Estimates for ideal, clean interfaces

{"compound": "hexagonal titanium diboride (0001)/monoclinic CuAl(10-1)", "method": "ML-predicted r²SCAN+rVV10", "work of separation [J/m²]": 4.04}
{"compound": "tantalum nitride (11-20) (P-62m)/orthorhombic molybdenum diphosphide (010)", "method": "ML-predicted r²SCAN+rVV10", "work of separation [J/m²]": 1.25}
{"compound": "cubic iridium(100)/orthorhombic Sr2Sn(001)", "method": "ML-predicted r²SCAN+rVV10", "remark": "this method failed a lab check: work of separation", "work of separation [J/m²]": 3.23}
{"compound": "A15 tungsten(100)/cubic indium phosphide (110)", "method": "ML-predicted r²SCAN+rVV10", "remark": "this method failed a lab check: work of separation", "work of separation [J/m²]": 2.87}
{"compound": "orthorhombic Y3TaO7(110)/rhombohedral bismuth telluride (0001)", "method": "ML-predicted r²SCAN+rVV10", "work of separation [J/m²]": 0.36}
{"compound": "tetragonal MnGa(001)/rhombohedral lithium cobalt oxide (10-14)", "method": "ML-predicted r²SCAN+rVV10", "remark": "this method failed a lab check: work of separation", "work of separation [J/m²]": 3.31}
{"compound": "tetragonal Mo3B2(100)/rhombohedral copper gallium oxide (01-12)", "method": "ML-predicted r²SCAN+rVV10", "remark": "this method failed a lab check: work of separation", "work of separation [J/m²]": 1.83}
{"compound": "hexagonal Nb2AlC(0001)/A15 trichromium silicide (111)", "method": "ML-predicted r²SCAN+rVV10", "work of separation [J/m²]": 5.48}
{"compound": "titanium(0001)/rutile-type iridium oxide (101)", "method": "ML-predicted r²SCAN+rVV10", "remark": "this method has passed no lab check, and failed one on pairs that react", "work of separation [J/m²]": 7.01}
{"compound": "rhenium(0001)/wurtzite-type gallium nitride (10−10)", "method": "ML-predicted r²SCAN+rVV10", "remark": "this method failed its lab check", "work of separation [J/m²]": 2.63}
{"compound": "P6222 TaGe2(0001) on P4/mmm NbIr(101)", "method": "ML-predicted r²SCAN+rVV10", "work of separation [J/m²]": 4.23}
{"compound": "tetragonal Ti4O5(101)/trigonal magnesium bromide (0001)", "method": "ML-predicted r²SCAN+rVV10", "remark": "this method failed a lab check: work of separation", "work of separation [J/m²]": 0.47}
{"compound": "B2 TbZn(110)/tantalum nitride (11-20) (P-6m2)", "method": "ML-predicted r²SCAN+rVV10", "work of separation [J/m²]": 3.42}
{"compound": "hexagonal tantalum disilicide (10-11)/tetragonal barium trisulfide (100)", "method": "ML-predicted r²SCAN+rVV10", "remark": "this method failed a lab check: work of separation", "work of separation [J/m²]": 1.74}
{"compound": "Imm2 Cu2GeTe3(121) on Pmn21 WTe2(001)", "method": "ML-predicted r²SCAN+rVV10", "work of separation [J/m²]": 0.23}
{"compound": "orthorhombic RbO(011)/hexagonal zinc oxide (11-20)", "method": "ML-predicted r²SCAN+rVV10", "work of separation [J/m²]": 0.44}
{"compound": "M'-type gadolinium tantalate (001)/orthorhombic lanthanum rhodate (100)", "method": "ML-predicted r²SCAN+rVV10", "work of separation [J/m²]": 1.96}
{"compound": "R-3m MoB2(10-14) on P4/nmm LaCuOS(001)", "method": "ML-predicted r²SCAN+rVV10", "remark": "this method failed a lab check: work of separation", "work of separation [J/m²]": 1.78}
{"compound": "cubic MgAg(100)/tetragonal KInTe2(211)", "method": "ML-predicted r²SCAN+rVV10", "remark": "this method failed a lab check: work of separation", "work of separation [J/m²]": 0.84}
{"compound": "P63/mmc MnTe(10-10) on Pm-3m Mg3NF3(100)", "method": "ML-predicted r²SCAN+rVV10", "work of separation [J/m²]": 0.35}
{"compound": "Fm-3m LaSb(100) on Fm-3m Pt(110)", "method": "ML-predicted r²SCAN+rVV10", "work of separation [J/m²]": 3.07}
{"compound": "monoclinic CuAl(001)/cubic HfRu(100)", "method": "ML-predicted r²SCAN+rVV10", "work of separation [J/m²]": 4.42}
{"compound": "tetragonal titanium aluminide (101)/hexagonal molybdenum phosphide (10-11)", "method": "ML-predicted r²SCAN+rVV10", "work of separation [J/m²]": 3.92}
{"compound": "tetragonal titanium hydride (101)/face-centered cubic gold(110)", "method": "ML-predicted r²SCAN+rVV10", "work of separation [J/m²]": 2.1}
{"compound": "Fm-3m Rh2P(110) on Fm-3m Pt(111)", "method": "ML-predicted r²SCAN+rVV10", "work of separation [J/m²]": 3.4}
{"compound": "MgCu2-type HfMo2(100)/cubic Ba3SnO(110)", "method": "ML-predicted r²SCAN+rVV10", "work of separation [J/m²]": 1.76}
{"compound": "B2 NdHg(111)/ζ-Fe2N-type ditungsten carbide (010)", "method": "ML-predicted r²SCAN+rVV10", "work of separation [J/m²]": 3.5}
{"compound": "cubic niobium-germanium(100)/cubic LuMg(100)", "method": "ML-predicted r²SCAN+rVV10", "work of separation [J/m²]": 3.38}
{"compound": "Fd-3m LiZn(111) on Pm-3m NdZn(100)", "method": "ML-predicted r²SCAN+rVV10", "work of separation [J/m²]": 1.75}
{"compound": "orthorhombic thallium fluoride (100)/chalcopyrite CuBS2(101)", "method": "ML-predicted r²SCAN+rVV10", "work of separation [J/m²]": 0.43}
{"compound": "P-3m1 Sb2Te(0001) on Fm-3m HfN(100)", "method": "ML-predicted r²SCAN+rVV10", "work of separation [J/m²]": 1.12}
{"compound": "P-3m1 SnSe2(0001) on C2/m In2Si2O7(110)", "method": "ML-predicted r²SCAN+rVV10", "work of separation [J/m²]": 0.38}